- Zr15Ti8B12N5 (P1), V(N)^{0} center, N-rich growth conditions: ML-r2SCAN defect formation energy 4.42 eV